Surrogate-model predictions

MAX-phase Ti<sub>2</sub>GaN (10-11) on CsCl-type YbPd (110)
functional: ML-predicted r²SCAN+rVV10
work per unit area to separate the interface into two free surfaces: 2.24 J/m²

hexagonal CdS (10-10) on rhombohedral RbTmS<sub>2</sub> (0001)
functional: ML-predicted r²SCAN+rVV10
work per unit area to separate the interface into two free surfaces: 0.35 J/m²

Pt (111) on CaO (110)
functional: ML-predicted r²SCAN+rVV10
remark: this method failed a lab check: a work of adhesion's change between two substrates
reversible work per unit area to separate the interface into two free surfaces: 1.85 J/m²

Bi(0001) on LaPO4(001) (monazite structure)
functional: ML-predicted r²SCAN+rVV10
remark: this method failed a lab check: a work of adhesion's change between two substrates
reversible work per unit area to separate the interface into two free surfaces: 0.33 J/m²

orthorhombic Ru<sub>5</sub>Si<sub>3</sub> (110) on cubic AlAs (110)
functional: ML-predicted r²SCAN+rVV10
remark: this method failed a lab check: work of separation
work per unit area to separate the interface into two free surfaces: 2.79 J/m²

hexagonal Pd<sub>2</sub>Ge (11-21) on rhombohedral La<sub>4</sub>Ti<sub>3</sub>O<sub>12</sub> (01-12)
functional: ML-predicted r²SCAN+rVV10
remark: this method failed a lab check: work of separation
work per unit area to separate the interface into two free surfaces: 1.12 J/m²

cubic FeNi<sub>3</sub> (110) on monoclinic TaS<sub>3</sub> (10-1)
functional: ML-predicted r²SCAN+rVV10
work per unit area to separate the interface into two free surfaces: 2.33 J/m²

orthorhombic YSi (010) on hexagonal Zr<sub>5</sub>Al<sub>3</sub>C (10-10)
functional: ML-predicted r²SCAN+rVV10
work per unit area to separate the interface into two free surfaces: 2.04 J/m²

Cr (110) on OsB<sub>2</sub> (110)
functional: ML-predicted r²SCAN+rVV10
remark: this method has passed no lab check, and failed one on pairs that react
reversible work per unit area to separate the interface into two free surfaces: 4.7 J/m²

monoclinic MgV<sub>2</sub>O<sub>6</sub> (001) on cubic GaN (100)
functional: ML-predicted r²SCAN+rVV10
work per unit area to separate the interface into two free surfaces: 2.28 J/m²

hexagonal Ta<sub>2</sub>AlC (0001) on spinel ZnRh<sub>2</sub>O<sub>4</sub> (111)
functional: ML-predicted r²SCAN+rVV10
remark: this method failed a lab check: work of separation
work per unit area to separate the interface into two free surfaces: 3.92 J/m²

tetragonal FePd (101) on orthorhombic SrGd<sub>2</sub>O<sub>4</sub> (100)
functional: ML-predicted r²SCAN+rVV10
remark: this method failed a lab check: work of separation
work per unit area to separate the interface into two free surfaces: 1 J/m²

rhombohedral Sb<sub>2</sub>TeSe<sub>2</sub> (0001) on trigonal MgI<sub>2</sub> (0001)
functional: ML-predicted r²SCAN+rVV10
work per unit area to separate the interface into two free surfaces: 0.24 J/m²

fcc Pd (100) on tetragonal Bi<sub>2</sub>O<sub>2</sub>Te (112)
functional: ML-predicted r²SCAN+rVV10
remark: this method failed a lab check: work of separation
work per unit area to separate the interface into two free surfaces: 2.03 J/m²

β′-TaRu (110) on cubic YZn (110)
functional: ML-predicted r²SCAN+rVV10
work per unit area to separate the interface into two free surfaces: 3.38 J/m²

tetragonal VNi<sub>3</sub> (001) on monoclinic ZnV<sub>2</sub>O<sub>6</sub> (10-1)
functional: ML-predicted r²SCAN+rVV10
remark: this method failed a lab check: work of separation
work per unit area to separate the interface into two free surfaces: 2.75 J/m²

tetragonal Nb<sub>5</sub>Se<sub>4</sub> (100) on tetragonal ZrO<sub>2</sub> (101)
functional: ML-predicted r²SCAN+rVV10
remark: this method failed a lab check: work of separation
work per unit area to separate the interface into two free surfaces: 0.57 J/m²

AgMg (110) on baddeleyite-structured ZrO<sub>2</sub> (001)
functional: ML-predicted r²SCAN+rVV10
remark: this method failed a lab check: a work of adhesion's change between two substrates
reversible work per unit area to separate the interface into two free surfaces: 1.16 J/m²

monoclinic Hf<sub>2</sub>Te (001) on ZrSi2-type HfGe<sub>2</sub> (010)
functional: ML-predicted r²SCAN+rVV10
work per unit area to separate the interface into two free surfaces: 1.76 J/m²

trigonal Pr<sub>2</sub>O<sub>2</sub>Se (0001) on hexagonal CdS (10-10)
functional: ML-predicted r²SCAN+rVV10
work per unit area to separate the interface into two free surfaces: 0.85 J/m²

P6/mmm NbB2(0001) on P4/mcc NbTe4(111)
functional: ML-predicted r²SCAN+rVV10
work per unit area to separate the interface into two free surfaces: 2.86 J/m²

hexagonal Ta<sub>2</sub>GaC (0001) on hexagonal CdS (0001)B
functional: ML-predicted r²SCAN+rVV10
remark: this method failed a lab check: work of separation
work per unit area to separate the interface into two free surfaces: 3.24 J/m²

hexagonal Ta<sub>2</sub>AlC (0001) on tetragonal Sn (100)
functional: ML-predicted r²SCAN+rVV10
work per unit area to separate the interface into two free surfaces: 3.28 J/m²

orthorhombic BaPdS<sub>2</sub> (010) on orthorhombic BaSiO<sub>3</sub> (001)
functional: ML-predicted r²SCAN+rVV10
work per unit area to separate the interface into two free surfaces: 0.81 J/m²